formula & space group & case & theory & remark & result \\
\hline
Ba3RhTe5 & C2/m & - & ML-DFT-r2SCAN & - & estimated band-gap energy 0.00 eV \\
K(O2)Cl & Cmcm & - & ML-r²SCAN+rVV10 & - & average electron effective mass 2.9 m_e \\
Mn5Al3F21 & C2/c & - & ML-r²SCAN+U and HSE06 & - & static dielectric constant κ 7.0 \\
calcium silicon nitride & I-42d & (213)-oriented surface & ML-DFT-r2SCAN & - & IP 4.13 eV \\
ZrC(100) contact to ML ZrS2 & - & - & ML-r²SCAN+rVV10 & - & rigid work of separation 0.90 J m-2 \\
interface of Zn0.375Cd0.625Se with In0.8125Al0.1875As, coherently strained to (001)-oriented AlAs0.625Sb0.375 & - & - & ML-HSE06 + SOC & this method failed a lab check & conduction-band offset (In0.8125Al0.1875As minus Zn0.375Cd0.625Se) -0.04 eV \\
InP/In0.3125Ga0.6875As0.9375P0.0625 on GaP(110) & - & - & ML-HSE06 + SOC & this method failed a lab check & conduction-band offset (In0.3125Ga0.6875As0.9375P0.0625 minus InP) 0.18 eV \\
Ca8Hg2Ba & Fm-3m & - & ML-DFT-r2SCAN & - & plasma frequency 2.13 eV \\
V3Sb4Sn2 & P3m1 & - & ML-DFT-HSE06 & - & estimated band-gap energy 0.00 eV \\
amorphous Si70Al18Y12 oxynitride with 15% N & - & - & ML-r²SCAN+rVV10 & a learned potential made the glass & formation energy relative to the pure elements -2.79 eV/atom \\
SnWF6 & C2/c & - & ML-r²SCAN+U and HSE06 & - & high-frequency dielectric constant ε_∞ 2.83 \\
Tm24ClO32F7 & P-1 & - & ML-DFT-r2SCAN & - & ΔH_f -3.92 eV/atom \\
ZrTa2Ga4 & C2/m & Ta and Zr on each other's sites, charge: 0 & ML-DFT-r2SCAN & - & energy cost of swapping two nearby atoms 0.57 eV \\
CsRuO2 & R-3m & N_O & ML-DFT-HSE06 & further charges may be stable & (0/−) defect level above the top of the valence band 1.00 eV \\
La3GaO6 & Cmc2_1 & Si_Ga & ML-DFT-HSE06 & further charges may be stable & (+/0) defect level above the top of the valence band 4.95 eV \\
Sc2TiC6 & P6/mmm & - & ML-DFT-r2SCAN & - & plasma frequency 4.89 eV \\
cubic SrS(100) deposited on perovskite YScO3(110) & - & - & ML-r²SCAN+rVV10 & this method failed a lab check & work of separation 0.93 J m-2 \\
CdPAs & P21 & - & ML-DFT-r2SCAN & - & ΔH_f -0.14 eV/atom \\
Ni3Ag5 & P1 & - & ML-DFT-r2SCAN & - & estimated band-gap energy 0.00 eV \\
Zr5CoAu2N & Cmc2_1 & - & ML-DFT-r2SCAN & - & plasma frequency 2.05 eV \\
BiRhRuO6 & P42nm & (110) surface & ML-DFT-r2SCAN & - & E_vac − E_F 5.96 eV \\
TeNb2O6 & P-1 & - & ML-DFT-r2SCAN & - & electronic contribution to the dielectric constant from r2SCAN 5.97 \\
Ba2CeF8 & C2/m & temperature: 300 & ML-DFT-r2SCAN & - & isotope-pure κ_ph at room temperature, averaged over directions (BTE, r2SCAN) 1.40 W/(m K) \\
interface of BiScO3 with LaAlO3, coherently strained to (001)-oriented NaTa0.25Sb0.75O3 & - & - & an ML model of a dielectric-dependent hybrid + SOC & this method failed a lab check & valence-band offset (BiScO3 minus LaAlO3) 1.11 eV \\